Surrogate-model predictions

| Crystal | Theory | Remark | Work of separation [J/m²] |
|---|---|---|---|
| Ba₃GeO(010) [Pnma]/HfZrO₄(001) [P1̄] [baddeleyite (001)] stack | ML-estimated r2SCAN+rVV10 | - | 1.6 |
| PdCu₃(110) [Pm3̄m]/Nb₃Pt(110) [Pm3̄n] stack | ML-estimated r2SCAN+rVV10 | - | 4.71 |
| P-3m1 BaMg2As2(0001) on Fm-3m K2O(111) | ML-estimated r2SCAN+rVV10 | - | 1.43 |
| MoN(101̄0) [P6₃mc]/Co₂MnGa(110) [Fm3̄m] stack | ML-estimated r2SCAN+rVV10 | - | 3.62 |
| Ta(110) [Im3̄m]/PdGe(011) [Pnma] stack | ML-estimated r2SCAN+rVV10 | - | 3.46 |
| Ho(0001) [P6₃/mmc]/Ag₃Sn(001) [Pmmn] stack | ML-estimated r2SCAN+rVV10 | - | 2.53 |
| P-3m1 PdTe2(0001) on F-43m ZnSe(111)B | ML-estimated r2SCAN+rVV10 | this method failed a lab check: work of separation | 0.5 |
| MnAl(001) [P4/mmm]/TiPtGe(100) [F4̄3m] stack | ML-estimated r2SCAN+rVV10 | this method failed a lab check: work of separation | 3.22 |
| P63/mmc AuSn(10-10) on C2/c CaAl4O7(100) | ML-estimated r2SCAN+rVV10 | this method failed a lab check: work of separation | 0.66 |
| MoP(0001) [P6̄m2]/TbHg(100) [Pm3̄m] stack | ML-estimated r2SCAN+rVV10 | - | 3.83 |
| BiCuS₂(001) [Pnma]/Ba₂BiSbO₆(011̄2) [R3̄] stack | ML-estimated r2SCAN+rVV10 | - | 0.85 |
| LiZn(110) [Fd3̄m]/Nb₂Se₃(101̄) [P2₁/m] stack | ML-estimated r2SCAN+rVV10 | - | 1.14 |
| Pm-3m CsPbF3(100) on P42/nmc ZrO2(001) | ML-estimated r2SCAN+rVV10 | - | 0.71 |
| SrGa₄O₇(001) [C2/c]/YPtSb(110) [F4̄3m] stack | ML-estimated r2SCAN+rVV10 | - | 2.06 |
| NbAs(001) [I4₁md]/TaNi₂(001) [I4/mmm] stack | ML-estimated r2SCAN+rVV10 | - | 4.36 |
| Nb₅Si₃(101) [I4/mcm]/PtCoO₂(0001) [R3̄m] stack | ML-estimated r2SCAN+rVV10 | - | 6.34 |
| ErAs(100) [Fm3̄m]/Cd(101̄1) [P6₃/mmc] stack | ML-estimated r2SCAN+rVV10 | - | 1.07 |
| ZrGe₂(021) [Cmcm]/CdS(110) [F4̄3m] stack | ML-estimated r2SCAN+rVV10 | this method failed a lab check: work of separation | 0.74 |
| Fm-3m Ca(110) on Fm-3m LaMg3(110) | ML-estimated r2SCAN+rVV10 | - | 1.31 |
| SrNb₄O₆(001) [P4/mmm]/Ga₂Te₅(121) [I4/m] stack | ML-estimated r2SCAN+rVV10 | this method failed a lab check: work of separation | 1.16 |
| Nb(110) coating on Pd₂Si(0001) (Fe2P type) | ML-estimated r2SCAN+rVV10 | this method has passed no lab check, and failed one on pairs that react | 3.76 |
| GdGaO₃(001) [Pnma]/BiFeO₃(112̄0) [R3c] stack | ML-estimated r2SCAN+rVV10 | - | 3.08 |
| Pm-3m NbIr3(111) on Fm-3m Al(110) | ML-estimated r2SCAN+rVV10 | - | 4.05 |
| WTe₂(001) [Pmn2₁]/Pb₃O₄(110) [Pbam] stack | ML-estimated r2SCAN+rVV10 | this method failed a lab check: work of separation | 0.33 |